Machine-learning estimates, not calculations

We ran ML-estimated r2SCAN+rVV10 on P6/mmm MgB2(10-10) on I4/mcm KInTe2(110) (remark: this method failed a lab check: work of separation) and found that its work of interfacial separation is 1.4 J m⁻².

When cubic Au(100) on tetragonal ZnGeP2(100) is calculated with ML-estimated r2SCAN+rVV10 (remark: this method failed a lab check: work of separation), the work of interfacial separation is 1.7 J m⁻².

When cubic HoS(100) on cubic BaO(100) is calculated with ML-estimated r2SCAN+rVV10 (remark: this method failed a lab check: work of separation), the work of interfacial separation is 1.4 J m⁻².

We ran ML-estimated r2SCAN+rVV10 on hexagonal CdBr2(0001) on cubic ZnRh2O4(110) and found that its work of interfacial separation is 0.9 J m⁻².